Q: What does ML-r²SCAN give for Ge7Mg2Ni9 (space group #164)?
A: The modulus of rigidity is 52 GPa.

Q: What does ML-HSE06 give for FeO6Si2Sr (space group #15)?
A: The modulus of rigidity is 53 GPa.

Task: estimate the ML-r²SCAN result for NbPtAl2 (space group P-31m).
Answer: modulus of rigidity 82 GPa

Task: estimate the ML-r²SCAN result for Nb2Pt13RhTi2 (space group #164).
Answer: modulus of rigidity 105 GPa

Task: estimate the ML-r2SCAN+U result for BiScFe2O6 (space group R3).
Answer: modulus of rigidity 70 GPa

Task: estimate the ML-r²SCAN result for O5SeSn2 (space group #114).
Answer: modulus of rigidity 17.1 GPa

Task: estimate the ML-r²SCAN result for In3Y3Zn2 (space group #63).
Answer: modulus of rigidity 43.6 GPa

Task: estimate the ML-r²SCAN result for Ca4Pb3Pt (space group #123).
Answer: modulus of rigidity 21.5 GPa

Q: What does ML-r²SCAN give for EuGeZn (space group #194)?
A: The modulus of rigidity is 44.8 GPa.

Task: estimate the ML-PBEsol result for BaCoTe3 (space group #194).
Answer: modulus of rigidity 15.1 GPa

Q: What does ML-PBEsol give for Be4GdHf (space group #191)?
A: The modulus of rigidity is 67 GPa.

Q: What does ML-r²SCAN give for Ga3Li4Sn4Tb4 (space group #8)?
A: The modulus of rigidity is 43.7 GPa.

Q: What does ML-r²SCAN give for NiPt2V (space group #139)?
A: The modulus of rigidity is 120 GPa.

Q: What does ML-r²SCAN give for Zr4CuP (space group I-43d)?
A: The modulus of rigidity is 51 GPa.

Task: estimate the ML-r2SCAN+rVV10 result for CuGa4Rh3 (space group #146).
Answer: modulus of rigidity 64 GPa

Task: estimate the ML-r²SCAN result for Sc3IrPd2Sn3 (space group P-62m).
Answer: modulus of rigidity 52 GPa

Q: What does ML-r²SCAN give for N19Rb4Zn4 (space group #218)?
A: The modulus of rigidity is 11.6 GPa.

Q: What does ML-r²SCAN give for CoFe2Ga4 (space group #139)?
A: The modulus of rigidity is 68 GPa.

Q: What does ML-r2SCAN+U give for CrFeO7TbTl (space group #98)?
A: The modulus of rigidity is 46.8 GPa.

Task: estimate the ML-r2SCAN+rVV10 result for At4MgRb2 (space group #139).
Answer: modulus of rigidity 6.7 GPa

Q: What does ML-r2SCAN+rVV10 give for C6H8N4S (space group #15)?
A: The modulus of rigidity is 5.8 GPa.

Q: What does ML-r²SCAN give for AgNa3GeNb2SO12 (space group R3)?
A: The modulus of rigidity is 43.2 GPa.

Task: estimate the ML-r2SCAN+U result for CuIrO4 (space group P-421m).
Answer: modulus of rigidity 84 GPa

Q: What does ML-r2SCAN+rVV10 give for C2H10F2N4ONi2 (space group R3m)?
A: The modulus of rigidity is 12.4 GPa.

Task: estimate the ML-r²SCAN result for AlRh2Zr2 (space group #71).
Answer: modulus of rigidity 41.7 GPa

Q: What does ML-r²SCAN give for GeSc6N4 (space group Cmcm)?
A: The modulus of rigidity is 107 GPa.

Q: What does ML-r2SCAN+rVV10 give for AsBiCs4Cu2 (space group #38)?
A: The modulus of rigidity is 6.9 GPa.

Task: estimate the ML-r²SCAN result for Cd2GeP4Sn (space group #82).
Answer: modulus of rigidity 35.1 GPa

Task: estimate the ML-r²SCAN result for MgFe3Al4 (space group I4/mmm).
Answer: modulus of rigidity 65 GPa

Task: estimate the ML-r2SCAN+rVV10 result for B2CS (space group P-4m2).
Answer: modulus of rigidity 195 GPa

Task: estimate the ML-r²SCAN result for AcInO6Te (space group #163).
Answer: modulus of rigidity 50 GPa

Task: estimate the ML-r²SCAN result for Al20Mo2Y (space group #227).
Answer: modulus of rigidity 66 GPa